Neural-network predictions for real and hypothetical materials (not simulated directly):

CeIrSi [No. 139] by ML-DFT-r2SCAN -> bare plasma frequency ωpl 1.86 eV
Y2Pt3AgGa4 [P-4m2] by ML-DFT-r2SCAN -> bare plasma frequency ωpl 4.87 eV
B2Ca3Pd9Sb [No. 164] by ML-DFT-r2SCAN -> bare plasma frequency ωpl 3.01 eV
As4HfSc3 [No. 65] by ML-DFT-r2SCAN -> bare plasma frequency ωpl 4.16 eV